# Predictions of a model fitted to DFT for possibly hypothetical materials (not simulated directly)

We ran ML-r2SCAN+D3 on Se0.83As0.17 glass (remark: a learned potential made the glass) and found that its predicted band gap excluding tail states is 1.6 eV. We ran ML-DFT-r2SCAN on Zr0.52Sr0.33Si0.15O1.67 glass (remark: a learned potential made the glass) and found that its predicted electronic band gap taking tail states into account is 4.0 eV. When Si0.77Mg0.23O1.77 glass is calculated with ML-DFT-HSE06 (remark: a learned potential made the glass), the predicted electronic band gap taking tail states into account is 5.6 eV. We ran ML-DFT-HSE06 on silicon aluminum tantalum oxynitride glass (Si0.53Al0.32Ta0.15O0.958N0.638) (remark: a learned potential made the glass) and found that its predicted electronic band gap taking tail states into account is 3.6 eV. When Se0.55Si0.27Ge0.1As0.08 glass is calculated with ML-DFT-HSE06 (remark: a learned potential made the glass), the predicted band gap excluding tail states is 2.5 eV. We ran ML-DFT-HSE06 on Si0.72Ta0.2Ti0.08O2.1 glass (remark: a learned potential made the glass) and found that its predicted electronic band gap taking tail states into account is 5.1 eV. When Te0.44Ge0.35Sb0.17As0.04 glass is calculated with ML-r2SCAN+D3 (remark: a learned potential made the glass), the predicted band gap excluding tail states is 1.0 eV. When amorphous Si72Sc28 oxynitride with 35% N is calculated with ML-DFT-r2SCAN (remark: a learned potential made the glass), the predicted electronic band gap taking tail states into account is 3.1 eV. We ran ML-r2SCAN+D3 on As0.45Te0.45S0.1 glass (remark: a learned potential made the glass) and found that its predicted band gap excluding tail states is 1.1 eV. We ran ML-DFT-HSE06 on silicon yttrium lanthanum oxynitride glass (Si0.52Y0.29La0.19O1.032N0.486) (remark: a learned potential made the glass) and found that its predicted electronic band gap taking tail states into account is 4.3 eV. When Se0.66Si0.34 glass is calculated with ML-r2SCAN+D3 (remark: a learned potential made the glass), the predicted band gap excluding tail states is 2.4 eV. We ran ML-DFT-HSE06 on S0.73Sb0.18Si0.09 glass (remark: a learned potential made the glass) and found that its predicted band gap excluding tail states is 2.4 eV. When amorphous Al62Si38 oxynitride with 39% N is calculated with ML-DFT-r2SCAN (remark: a learned potential made the glass), the predicted electronic band gap taking tail states into account is 3.3 eV. We ran ML-DFT-HSE06 on amorphous La65Mg35 oxide (remark: a learned potential made the glass) and found that its predicted electronic band gap taking tail states into account is 4.6 eV. When Al0.46Ti0.42Si0.12O1.77 glass is calculated with ML-DFT-r2SCAN (remark: a learned potential made the glass), the predicted electronic band gap taking tail states into account is 3.0 eV. We ran ML-DFT-HSE06 on amorphous Si68Mg32 oxynitride with 28% N (remark: a learned potential made the glass) and found that its predicted electronic band gap taking tail states into account is 4.4 eV.